formula  symmetry  system  functional  remark  result
Tl(0001)–C40-type TaSi₂(112̄1) interface  -  -  ML-r2SCAN+rVV10  this method failed a lab check  work of interfacial separation per unit area 1.4 J m-2
Ca₃In₄Pd₆Au₆  Pm  -  ML-r2SCAN, quasi-harmonic to first order  -  r2SCAN-calculated average linear thermal expansivity at T = 300 K 16 ppm/K
bilayer HfAuTe₆  -  -  ML-r2SCAN+rVV10  this method failed a lab check  separation work 0.36 J m-2
ZnP2S6  Pbcn  interstitial Be  an ML model of the study of a defect (r2SCAN, against HSE06's band edges, with one trapped carrier's self-interaction removed)  further charges may be stable  ΔEf of the defect at midgap under optimal growth conditions for its formation 2.0 eV
Ba2LaAg5Se6  P21  -  ML-DFT (r2SCAN)  without LO-TO splitting  highest-frequency Γ mode without LO–TO splitting 207 cm-1
Ca₃CuRhO₆  C2/c  -  ML-HSE06+D3  -  formation energy from the elements -2.1 eV atom⁻¹
TiO₂(101) [P4₂/mnm] covered by trigonal CaMg₂Bi₂(0001), coincidence cell 2  -  -  ML-r2SCAN+rVV10  this method failed a lab check  interface separation energy 1.0 J m-2
I4/mmm Pt2Si(112) on I41/amd ZrSiO4(110)  -  -  ML-r2SCAN+rVV10 with HSE06 band edges  this method failed a lab check  Schottky barrier to the conduction band 2.1 eV
In0.6875Ga0.3125P/Al0.625Ga0.375As0.375Sb0.625 on GaAs(001)  -  -  ML-HSE06 + spin-orbit coupling  this method failed a lab check  conduction band lineup (Al₀.₆₂₅Ga₀.₃₇₅As₀.₃₇₅Sb₀.₆₂₅ measured from In₀.₆₈₇₅Ga₀.₃₁₂₅P) 0.2 eV
Sc2MoO6  P42/mnm  at 300 K  ML-DFT (r2SCAN)  -  κL (isotopically pure) 7 W/(m K)
Pb(111)–BaO-terminated cubic perovskite-type BaSnO₃(001) interface  -  -  ML-r2SCAN+rVV10  this method failed a lab check  work of interfacial separation per unit area 0.5 J m-2
amorphous 45.5ZrO₂–21.4La₂O₃–24.7HfO₂–8.4Al₂O₃ (mol%)  -  -  ML-r2SCAN with HSE06's shift  a learned potential made the glass; this method failed a lab check  estimated Tauc bandgap Eg 5.3 eV
amorphous As31S27Si7Se28Te7  -  -  ML-r2SCAN+D3  a learned potential made the glass  estimated band gap (tail states excluded) 1.8 eV
cubic CsPbCl₃(100)/orthorhombic PdSe₂(001) heterointerface  -  -  ML-r2SCAN+rVV10 with HSE06 band edges  -  valence band lineup (CsPbCl₃ measured from PdSe₂) 0.1 eV
crystalline Mo₃Ir deposited on ZrO₂  -  -  ML-DFT (r2SCAN)  a learned potential made the glass  work per unit area to separate the interface without relaxation 3.0 J m-2
YAlHfO₅  Pbam  -  ML-hybrid DFT (HSE06)  -  ε∞ 3.7
bilayer Nb₂AgF₁₂  -  -  ML-r2SCAN+rVV10  this method failed a lab check  separation work 0.26 J m-2
C₅H₄Cl₂SnN  P3  -  ML-hybrid DFT (HSE06)  -  estimated bandgap energy 3.1 eV
VSb₂/ZnO(101̄0)  -  -  ML-r2SCAN with HSE06 band edges  this method failed a lab check  Schottky barrier to the conduction band -0.1 eV
BaAg4F12  Im-3m  -  ML-DFT (r2SCAN)  -  elastic shear modulus 29 GPa
trigonal HfS₂(0001)/hexagonal MoSe₂(0001) heterointerface  -  -  ML-r2SCAN+rVV10 with HSE06 band edges  -  valence band lineup (HfS₂ measured from MoSe₂) -1.3 eV
Y₄NiSn₈  Pmm2  neutral Y vacancy, Y-rich  ML-DFT (r2SCAN)  -  defect formation enthalpy ΔHf 3.4 eV
Li₈PbO₆  R3̄  F substitutional on O  ML-r2SCAN with HSE06 band edges  further charges may be stable  charge-state transition level (+1/0) referenced to the VBM 3.3 eV
YInTe₃  P2₁/m  -  ML-r2SCAN+rVV10  -  hole effective mass 0.6 m_0